Properties predicted by machine learning for known or invented materials (not simulated directly)

We ran ML-r²SCAN on Ag2 S2 Se1 Sn1 (space group C2, No. 5) and found that its static dielectric constant is 11.7.

When a (21-30)-oriented Ga10 N4 O9 surface (space group P-6, No. 174) is calculated with ML-r²SCAN, the surface energy γ is 1.42 J/m².

When Ir6 Li1 Ni2 (space group Immm, No. 71) is calculated with ML-r²SCAN, the E_form is 0.01 eV per atom.

When GaN with an a-Mg0.9Hf0.1O1.1 overlayer is calculated with ML-r²SCAN with hybrid band edges (remark: a learned potential made the glass; this method failed a lab check), the CBO (Mg0.9Hf0.1O1.1 relative to GaN) is 1.07 eV.

We ran ML-r²SCAN+rVV10 with HSE06 band edges on Pm-3m Ni3Si(110) on P42/mbc PdSe(100) (remark: this method failed a lab check) and found that its n-type Schottky barrier height is 0.13 eV.

When the (101) surface of Al4GeSb2S (space group Pmc21) is calculated with ML-r²SCAN+rVV10, the surface energy γ is 0.74 J/m².

We ran ML-r²SCAN on Ag2 Be2 S5 Sn1 (space group P2_1, No. 4) and found that its bulk modulus B0 is 68 GPa.

When Fm-3m Rb2PbCl6(111) on P4mm BaTiO3(110) is calculated with ML-r²SCAN+rVV10 (remark: this method failed a lab check), the interfacial work of separation is 0.59 J/m².

When the (10-11) surface of Rb2Ba2SbP (space group P-6m2) (from the bulk band edges) is calculated with ML-HSE, the ionization energy is 2.24 eV.

We ran ML-DD-RSH-CAM with spin-orbit coupling on Hf2TiO6 (space group P21/c) and found that its estimated Eg is 5.71 eV.

We ran ML-r²SCAN+rVV10 with HSE06 band edges on Pt(111) deposited on LiGaO2(100) and found that its n-type Schottky barrier height is 2.29 eV.

We ran ML-r²SCAN on Bi2 Pd2 Te1 (space group P312, No. 149) and found that its E_form is -0.29 eV per atom.